compound  method  remark  p-type Schottky barrier height [eV]
hexagonal Hf (101̄0)/trigonal ZrS₂ (0001) stack  ML-r2SCAN+rVV10 with HSE06 band edges  this method failed a lab check  1.47
δ-Ni₂Si (101)/orthorhombic BaZnF₄ (010) stack  ML-r2SCAN+rVV10 with HSE06 band edges  this method failed a lab check  5.35
trigonal PtSe₂ (0001)/orthorhombic KO (110) stack  ML-r2SCAN+rVV10 with HSE06 band edges  this method failed a lab check  1.00
P63/mmc Co(0001) on Fd-3m ZnGa2O4(100)  ML-r2SCAN+rVV10 with HSE06 band edges  this method failed a lab check  3.63
orthorhombic YGe₃ (010)/orthorhombic BaTiO₃ (100) stack  ML-r2SCAN+rVV10 with HSE06 band edges  this method failed a lab check  3.27
monoclinic Pt₆Si₅ (001)/cubic BeSe (110) stack, coincidence cell 3  ML-r2SCAN+rVV10 with HSE06 band edges  this method failed a lab check  1.50
trigonal Sb₂Te (0001)/tetragonal Zr₃GeO₈ (101) stack  ML-r2SCAN+rVV10 with HSE06 band edges  this method failed a lab check  3.05
CsCl-type HoHg (110)/trigonal GaPO₄ (101̄2) stack, coincidence cell 3  ML-r2SCAN+rVV10 with HSE06 band edges  this method failed a lab check; 4f levels left out  5.29
orthorhombic Pd₃S (001)/cubic GaSb (110) stack  ML-r2SCAN+rVV10 with HSE06 band edges  this method failed a lab check  0.11
Pmmn CuTe(001) on Pa-3 PtP2(100)  ML-r2SCAN+rVV10 with HSE06 band edges  this method failed a lab check  0.80
hexagonal Mg (101̄0)/cubic CaF₂ (111) stack  ML-r2SCAN+rVV10 with HSE06 band edges  this method failed a lab check  7.33
Fm-3m LaMg3(110) on R-3m GeSb2Te4(0001), fit 2  ML-r2SCAN+rVV10 with HSE06 band edges  this method failed a lab check  0.31
I4/mmm ZrAl3(001) on Pbcn MgNb2O6(010)  ML-r2SCAN+rVV10 with HSE06 band edges  this method failed a lab check  4.51
hexagonal Cd (101̄0)/scheelite-type HfGeO₄ (001) stack  ML-r2SCAN+rVV10 with HSE06 band edges  this method failed a lab check  5.02
tetragonal WSi₂ (110)/hexagonal MoTe₂ (0001) stack, coincidence cell 2  ML-r2SCAN+rVV10 with HSE06 band edges  this method failed a lab check  0.84
tetragonal Ir₃Si (101)/monoclinic Ta₂O₅ (100) stack  ML-r2SCAN+rVV10 with HSE06 band edges  this method failed a lab check  3.61